Within ML-r2SCAN with spin–orbit coupling, W2MoSe4S2 (P3m1) is found to have a valence-band spin splitting Δv of 90.37 meV.

Within ML-r2SCAN with spin–orbit coupling, Ba₂ZrSe₂S₂ (I4/mmm, #139) is found to have a valence-band spin splitting Δv of 0.00 meV.

Bi₅O₄(TeO₃)₂F₃ (P1̄, #2) was studied in ML-r2SCAN with spin–orbit coupling, where its valence-band spin splitting Δv equals 0.00 meV.

MgAl₂Se₄ (Pc, #7) was studied in ML-r2SCAN with spin–orbit coupling, where its valence-band spin splitting Δv equals 1.37 meV.

C₁₈H₈O₂Te₂ (P2₁/c, #14) was studied in ML-r2SCAN with spin–orbit coupling, where its valence-band spin splitting Δv equals 0.00 meV.

Tl₂Pd₂O₅ (C2/c, #15) was studied in ML-r2SCAN with spin–orbit coupling, where its valence-band spin splitting Δv equals 0.00 meV.

Within ML-r2SCAN with spin–orbit coupling, C₂H₂N₈O₃Ge (C2/c, #15) is found to have a valence-band spin splitting Δv of 0.00 meV.

Within ML-r2SCAN with spin–orbit coupling, CuP2TeO8 (P21/m) is found to have a valence-band spin splitting Δv of 0.00 meV.